Surrogate-model predictions

At the ML-r2SCAN+rVV10 level, P63/mmc Ti(10-11) on Fm-3m TaN(100) shows a work of separation of 3.8 J/m².

According to ML-r2SCAN+rVV10, HfO₂ (101) [P4₂/nmc] with a ScB₂ (0001) [P6/mmm] overlayer (remark: this method failed a lab check: work of separation) has a work of separation of 2.1 J/m².

At the ML-r2SCAN+rVV10 level, PtCoO₂ (0001) [R3̄m] with a TaO₂ (101) [P4₂/mnm] overlayer shows a work of separation of 5 J/m².

According to ML-r2SCAN+rVV10, Sb₂Te (0001) [P3̄m1] with a NbC (100) [Fm3̄m] overlayer has a work of separation of 0.7 J/m².

At the ML-r2SCAN+rVV10 level, InTaO₄ (111̄) [P2/c] with a Sr₄As₂O (001) [I4/mmm] overlayer shows a work of separation of 1 J/m².

According to ML-r2SCAN+rVV10, Cmcm TiSi2(010) on I-42m Cu2CdSiTe4(110) (remark: this method failed a lab check: work of separation) has a work of separation of 1.5 J/m².

At the ML-r2SCAN+rVV10 level, Pnma NiSi(011) on P63/mmc BN(0001) (remark: this method failed a lab check: work of separation) shows a work of separation of 0.4 J/m².